Properties predicted by machine learning for real and hypothetical materials

ML-r2SCAN+rVV10 predicts that ordered Mg<sub>2</sub>Ge<sub>0.5</sub>Si<sub>0.5</sub> (R-3m) has a mass per unit volume of 2.6 g cm⁻³.
ML-r2SCAN meta-GGA predicts that BaGaF5 (P212121) has an estimated lowest direct bandgap of 7.2 eV.
ML-r2SCAN shifted to the HSE06 gap gives Na<sub>2</sub>Li<sub>8</sub>U<sub>11</sub>W<sub>2</sub>O<sub>44</sub> (P-1) a birefringence value (Δn) at λ = 589 nm of 0.05.
ML-HSE06 hybrid DFT predicts that MoOS (P-6m2) has an estimated band-gap energy (incl. SOC) of 1.1 eV.